# Learned estimates of DFT results

When a Fm3̄m NbN(100)/P4₂/mnm ZnF₂(100) Schottky contact is calculated with ML-r²SCAN+rVV10 with HSE06 band edges (remark: this method failed a lab check), the electron barrier is 0.64 eV.
We ran ML-r²SCAN+rVV10 and HSE06 on MnPt₃S₈ (#166) and found that its static dielectric constant is 13.6.
We ran ML-r²SCAN+rVV10 on a Tl(0001)/TiB(210) stack (remark: this method failed a lab check) and found that its work of separation is 1.63 J/m².
We ran ML-r²SCAN+rVV10 on K₂Cu₃Sn₃Hg₂Br₁₅ (#14) and found that its formation energy is -0.82 eV/atom.
We ran ML-r²SCAN+rVV10 on Ta₁₁W₅Pb (#68) and found that its formation energy is 0.00 eV/atom.
We ran ML-r2SCAN on the interface between largely disordered LaY and a-ZrO₂ (remark: a learned potential made the glass; this method failed a lab check) and found that its effective work function is 3.53 eV.
When AgSc₂O₂(PO₄) (#2) is calculated with ML-r²SCAN+rVV10, the electron effective mass is 1.01 m_e.
When Be₃₅ZnO₃₆ (#8) is calculated with ML-HSE06, the estimated band gap is 7.95 eV.
We ran ML-r²SCAN+rVV10 on amorphous In51Sb49 oxide (remark: a learned potential made the glass) and found that its formation energy is -1.68 eV/atom.
When NaCa₂CuC₂ (#136) is calculated with ML-r²SCAN+rVV10, the estimated band gap is 0.00 eV.
We ran ML-r2SCAN on the interface between Ag₃Au and a-HfO₂ (remark: a learned potential made the glass) and found that its unrelaxed work of separation is 0.65 J/m².
When amorphous Al83Si11Ca6 oxide is calculated with ML-r²SCAN+rVV10 (remark: a learned potential made the glass), the formation energy is -3.21 eV/atom.